monolayer MoSe2 on NbS2 was studied in ML-r²SCAN+rVV10 with HSE06 band edges (remark: this method failed a lab check), where its barrier height ΦBn equals 1.76 eV.
Within ML-r²SCAN+U, B3Co4GaO12 [I-42m] is found to have an elastic shear modulus of 146 GPa.
HgK2Sn [Cmcm] was studied in ML-DFT-HSE06, where its predicted energy band gap equals 0.35 eV.
a (112)-oriented HfNd2S5 surface [Pnma] (from the bulk band edges) was studied in ML-DFT-HSE06 (remark: 4f levels left out), where its ionisation energy equals 5.80 eV.
A chlorine dopant on an oxygen site in indium(II) oxide (InO) [I4/mmm] (growth conditions giving the lowest defect formation energy) was studied in ML-r²SCAN with HSE06 band edges (remark: further charges may be stable), where its ΔHf (EF = E_VBM + Eg/2) equals 0.84 eV.
Within ML-DFT-HSE06, YFe3(AlO3)4 [R32] is found to have an ε∞ of 4.20.
Within ML-r²SCAN, from the Fermi surface, Mg2PrRu2 [P4/nmm] is found to have an average Drude plasma frequency of 3.36 eV.
Within ML-RPBE, a (111)-oriented DyIn4NiPd2 surface [Cmmm] is found to have a N adsorption energy (RPBE) of 0.02 eV.
Ba2In3Pt4Zn3 [Amm2] was studied in ML-DFT-r2SCAN, where its intraband plasma frequency equals 3.67 eV.
Within ML-r²SCAN+rVV10 with HSE06 band edges, monolayer SnS on IrO2(110) (remark: this method failed a lab check) is found to have a barrier height ΦBn of 1.14 eV.
Within ML-r²SCAN+U, Cd2F9NiTl3 [P-3m1] is found to have a conduction-band effective mass of 0.72 m_0.
Within ML-DFT-HSE06, Bi3K2O18RbSb3Y3 [P212121] is found to have a predicted energy band gap of 3.65 eV.